ML estimates for known or invented materials (not simulated directly).

With ML-DFT (r2SCAN), we obtain for glassy Fe60Ti23P17 (remark: a learned potential made the glass; the modulus is about 15% above a fully relaxed glass's) a Young's modulus of 143 GPa.
Calculations on TiO2-Ta2O5-TeO2 glass (molar ratio 56.3:14.9:28.7) with ML-r²SCAN+rVV10 (remark: a learned potential made the glass) yield a Young's modulus of 84 GPa.
Calculations on Al0.52Y0.32Si0.16O0.94N0.42 glass with ML-r²SCAN+rVV10 (remark: a learned potential made the glass) yield a Young's modulus of 138 GPa.
With ML-r²SCAN+rVV10, we obtain for C47Si53 glass (2.722 g/cm3) (remark: a learned potential made the glass) a Young's modulus of 263 GPa.
Calculations on Sb48C35Se10Mg7 glass with ML-r²SCAN+rVV10 (remark: a learned potential made the glass) yield a Young's modulus of 46.2 GPa.
With ML-r²SCAN+rVV10, we obtain for amorphous Ti41Ga41Ge18 oxide (remark: a learned potential made the glass) a Young's modulus of 101 GPa.
With ML-DFT (r2SCAN), we obtain for Si56Ni31Mo13 glass (remark: a learned potential made the glass; the modulus is about 15% above a fully relaxed glass's) a Young's modulus of 156 GPa.
Calculations on Se53Sb35Te12 glass with ML-r²SCAN+rVV10 (remark: a learned potential made the glass) yield a Young's modulus of 19.2 GPa.
With ML-r²SCAN+rVV10, we obtain for Al2O3-SiO2-HfO2 glass (molar ratio 42.9:35.7:21.4) (remark: a learned potential made the glass) a Young's modulus of 126 GPa.
Calculations on Lu2O3-GeO2-Ta2O5 glass (molar ratio 62.6:26.1:11.3) with ML-r²SCAN+rVV10 (remark: a learned potential made the glass) yield a Young's modulus of 113 GPa.
With ML-r²SCAN+rVV10, we obtain for Te68Sb16As11Se5 glass (remark: a learned potential made the glass) a Young's modulus of 20.2 GPa.
Calculations on amorphous Sb7Te73S20 with ML-r²SCAN+rVV10 (remark: a learned potential made the glass) yield a Young's modulus of 18.8 GPa.